* VSi₂/GaN(101̄0) Schottky contact: ML-DFT-r2SCAN interface energy 2.00 J/m²
* WB₂/Si(001) Schottky contact: ML-DFT-r2SCAN interface energy 1.73 J/m²